Estimated by a model fitted to DFT

compound & functional & remark & work of separation [J/m2] \\
\hline
Im-3m W(110) on R-3m Pt3Te4(0001) & ML-r²SCAN+rVV10 & - & 2.1 \\
HfGe₂(010) [Cmcm] on a Ta₂C(0001) [P3̄m1] substrate & ML-r²SCAN+rVV10 & - & 4.5 \\
BaMoO₃(100) [Pm3̄m] on a SrZrO₃(001) [Pnma] substrate & ML-r²SCAN+rVV10 & this method failed a lab check: work of separation & 1.5 \\
Pnma Pd3B(001) on Fm-3m LaSb(100) & ML-r²SCAN+rVV10 & - & 1.9 \\
Hf₂Si(101) [I4/mcm] on a CuGaSe₂(110) [I4̄2d] substrate & ML-r²SCAN+rVV10 & this method failed a lab check: work of separation & 1.9 \\
CoSi(100) [P2₁3] on an AlSb(100) [F4̄3m] substrate & ML-r²SCAN+rVV10 & this method failed a lab check: work of separation & 2 \\
NbC(100) [Fm3̄m] on a CaI₂(0001) [P3̄m1] substrate & ML-r²SCAN+rVV10 & this method failed a lab check: work of separation & 0.3 \\
Pd(111) on LiAlO2(100) (γ-LiAlO2 structure) & ML-r²SCAN+rVV10 & this method failed a lab check: a work of adhesion's change between two substrates & 0.7 \\